{"compound": "NbTi2S7 homobilayer", "method": "ML-r²SCAN+rVV10", "remark": "this method failed a lab check", "energy per unit area required to separate the layers [J/m^2]": 0.355}
{"compound": "NbS3 homobilayer", "method": "ML-r²SCAN+rVV10", "remark": "this method failed a lab check", "energy per unit area required to separate the layers [J/m^2]": 0.337}
{"compound": "bilayer ScAuP2S6", "method": "ML-r²SCAN+rVV10", "remark": "this method failed a lab check", "energy per unit area required to separate the layers [J/m^2]": 0.239}
{"compound": "CuF2 homobilayer", "method": "ML-r²SCAN+rVV10", "remark": "this method failed a lab check", "energy per unit area required to separate the layers [J/m^2]": 0.384}
{"compound": "Sb2SeS2 homobilayer", "method": "ML-r²SCAN+rVV10", "remark": "this method failed a lab check", "energy per unit area required to separate the layers [J/m^2]": 0.287}
{"compound": "CuSe2I homobilayer", "method": "ML-r²SCAN+rVV10", "remark": "this method failed a lab check", "energy per unit area required to separate the layers [J/m^2]": 0.277}
{"compound": "CuCN2H3 homobilayer", "method": "ML-r²SCAN+rVV10", "remark": "this method failed a lab check", "energy per unit area required to separate the layers [J/m^2]": 0.352}
{"compound": "bilayer GaSnTe", "method": "ML-r²SCAN+rVV10", "remark": "this method failed a lab check", "energy per unit area required to separate the layers [J/m^2]": 0.243}
{"compound": "NaB(OH)4 homobilayer", "method": "ML-r²SCAN+rVV10", "remark": "this method failed a lab check", "energy per unit area required to separate the layers [J/m^2]": 0.563}
{"compound": "PbPd2Te2S2 homobilayer", "method": "ML-r²SCAN+rVV10", "remark": "this method failed a lab check", "energy per unit area required to separate the layers [J/m^2]": 0.509}
{"compound": "AsCuP2Se6 homobilayer", "method": "ML-r²SCAN+rVV10", "remark": "this method failed a lab check", "energy per unit area required to separate the layers [J/m^2]": 0.280}
{"compound": "TiGa2N2S2 homobilayer", "method": "ML-r²SCAN+rVV10", "remark": "this method failed a lab check", "energy per unit area required to separate the layers [J/m^2]": 0.302}
{"compound": "In2S homobilayer", "method": "ML-r²SCAN+rVV10", "remark": "this method failed a lab check", "energy per unit area required to separate the layers [J/m^2]": 0.403}
{"compound": "bilayer FeTe", "method": "ML-r²SCAN+rVV10", "remark": "this method failed a lab check", "energy per unit area required to separate the layers [J/m^2]": 0.324}
{"compound": "Sr(OH)2 homobilayer", "method": "ML-r²SCAN+rVV10", "remark": "this method failed a lab check", "energy per unit area required to separate the layers [J/m^2]": 0.477}
{"compound": "InS homobilayer", "method": "ML-r²SCAN+rVV10", "remark": "this method failed a lab check", "energy per unit area required to separate the layers [J/m^2]": 0.244}
{"compound": "GeAs2 homobilayer", "method": "ML-r²SCAN+rVV10", "remark": "this method failed a lab check", "energy per unit area required to separate the layers [J/m^2]": 0.319}
{"compound": "Nb3ReSe8 homobilayer", "method": "ML-r²SCAN+rVV10", "remark": "this method failed a lab check", "energy per unit area required to separate the layers [J/m^2]": 0.361}
{"compound": "TiGeTe homobilayer", "method": "ML-r²SCAN+rVV10", "remark": "this method failed a lab check", "energy per unit area required to separate the layers [J/m^2]": 0.462}
{"compound": "LuHCl homobilayer", "method": "ML-r²SCAN+rVV10", "remark": "this method failed a lab check", "energy per unit area required to separate the layers [J/m^2]": 0.236}
{"compound": "BaSbTe2F homobilayer", "method": "ML-r²SCAN+rVV10", "remark": "this method failed a lab check", "energy per unit area required to separate the layers [J/m^2]": 0.322}
{"compound": "bilayer Ta2AgF12", "method": "ML-r²SCAN+rVV10", "remark": "this method failed a lab check", "energy per unit area required to separate the layers [J/m^2]": 0.259}
{"compound": "bilayer CrOBr", "method": "ML-r²SCAN+rVV10", "remark": "this method failed a lab check", "energy per unit area required to separate the layers [J/m^2]": 0.251}
{"compound": "MnI2 homobilayer", "method": "ML-r²SCAN+rVV10", "remark": "this method failed a lab check", "energy per unit area required to separate the layers [J/m^2]": 0.198}
{"compound": "NbIrTe4 homobilayer", "method": "ML-r²SCAN+rVV10", "remark": "this method failed a lab check", "energy per unit area required to separate the layers [J/m^2]": 0.364}
{"compound": "bilayer TiP2", "method": "ML-r²SCAN+rVV10", "remark": "this method failed a lab check", "energy per unit area required to separate the layers [J/m^2]": 0.447}
{"compound": "bilayer V2Se", "method": "ML-r²SCAN+rVV10", "remark": "this method failed a lab check", "energy per unit area required to separate the layers [J/m^2]": 0.489}
{"compound": "CuTeBr homobilayer", "method": "ML-r²SCAN+rVV10", "remark": "this method failed a lab check", "energy per unit area required to separate the layers [J/m^2]": 0.318}
{"compound": "SnCl2 homobilayer", "method": "ML-r²SCAN+rVV10", "remark": "this method failed a lab check", "energy per unit area required to separate the layers [J/m^2]": 0.247}
{"compound": "CrGeTe3 homobilayer", "method": "ML-r²SCAN+rVV10", "remark": "this method failed a lab check", "energy per unit area required to separate the layers [J/m^2]": 0.286}
{"compound": "ZnMn4H2O4(H2O)2 homobilayer", "method": "ML-r²SCAN+rVV10", "remark": "this method failed a lab check", "energy per unit area required to separate the layers [J/m^2]": 0.527}
{"compound": "Li2TeO3 homobilayer", "method": "ML-r²SCAN+rVV10", "remark": "this method failed a lab check", "energy per unit area required to separate the layers [J/m^2]": 0.274}